# Predictions of a model fitted to DFT for known or invented materials (not simulated directly)

[ML-r²SCAN with HSE06 band edges] ordered Ga0.5Al1.5O3 [No. 148], Si incorporated on the Al sublattice, growth conditions most conducive to defect formation (remark: further charges may be stable): formation energy with Fermi level in mid gap = 0.7 eV
[an ML model of the study of a defect (r²SCAN+rVV10, against HSE06's band edges)] SrBi2Te4 [No. 166], H in an interstitial position (remark: further charges may be stable): defect's formation energy in mid-gap, under the growth that favours it = 1.6 eV
[ML-r²SCAN with HSE06 band edges] zirconium silicate (ZrSiO4) [No. 13], vacant Zr site, growth conditions most conducive to defect formation (remark: further charges may be stable): formation energy with Fermi level in mid gap = 4.0 eV
[ML-r²SCAN with HSE06 band edges] C13H15BrNO5Re [No. 2], interstitial C, growth conditions most conducive to defect formation (remark: further charges may be stable): formation energy with Fermi level in mid gap = 3.0 eV
[ML-r²SCAN with HSE06 band edges] C18H12FNO3 [P-1], O vacancy, in the growth that favours it most (remark: further charges may be stable): formation energy with Fermi level in mid gap = 1.0 eV
[ML-r²SCAN with HSE06 band edges] Y2ScCu3Se6 [No. 4], Y on the Cu site, growth conditions most conducive to defect formation (remark: further charges may be stable): formation energy with Fermi level in mid gap = 2.7 eV
[ML-r²SCAN+rVV10 with HSE06 band edges] CuGa3As2Te2 [No. 115], N incorporated on the Te sublattice, growth conditions most conducive to defect formation (remark: further charges may be stable): formation energy with Fermi level in mid gap = 2.1 eV
[an ML model of the study of a defect (r²SCAN+rVV10, against HSE06's band edges)] LiCaSb [No. 216], H in an interstitial position (remark: further charges may be stable): defect's formation energy in mid-gap, under the growth that favours it = 1.4 eV
[ML-r²SCAN with HSE06 band edges] silicon (Si) [No. 63], substitutional Al impurity, growth conditions most conducive to defect formation (remark: further charges may be stable): formation energy with Fermi level in mid gap = 0.6 eV
[ML-r²SCAN with HSE06 band edges] Sr2Mg2GeSi [P4mm], Si vacancy, in the growth that favours it most (remark: further charges may be stable): formation energy with Fermi level in mid gap = 1.2 eV
[ML-r²SCAN with HSE06 band edges] Ba6SrTe6O20 [P-1], Te on Sr's site, in the growth that favours it most (remark: further charges may be stable): formation energy with Fermi level in mid gap = 1.3 eV
[ML-r²SCAN with HSE06 band edges] SrLa2Al2O7 [No. 139], Mo incorporated on the La sublattice, growth conditions most conducive to defect formation (remark: further charges may be stable): formation energy with Fermi level in mid gap = 1.5 eV
[an ML model of the study of a defect (r²SCAN, against HSE06's band edges)] BaMn3O4 [No. 190], H in an interstitial position (remark: further charges may be stable): defect's formation energy in mid-gap, under the growth that favours it = 1.2 eV
[ML-r²SCAN with HSE06 band edges] Ta2Pd3Se8 [Pbam], Ti on Ta's site, in the growth that favours it most (remark: further charges may be stable): formation energy with Fermi level in mid gap = 0.4 eV
[ML-r²SCAN with HSE06 band edges] Ca3BiO3Cl3 [Pnma], Sm on Bi's site, in the growth that favours it most (remark: further charges may be stable): formation energy with Fermi level in mid gap = 1.0 eV
[an ML model of the study of a defect (r²SCAN+rVV10, against HSE06's band edges)] AgSbSe [No. 62], Ni in an interstitial position (remark: further charges may be stable): defect's formation energy in mid-gap, under the growth that favours it = 1.4 eV